A fitted model's guesses for real and hypothetical materials (not simulated directly)

monoclinic Ba4Zr4O11 (Pm, monoclinic); ML-r²SCAN; ε(0) 44
orthorhombic CdNiPtO4 (Imma, orthorhombic); ML-r²SCAN+U and HSE06; ε(0) 9
C6H5AlO6P2 (P21/c); ML-r²SCAN0; ε(0) 4.0
tetragonal Ag2ZnGeS4 (I-4, tetragonal); ML-r²SCANh; ε(0) 9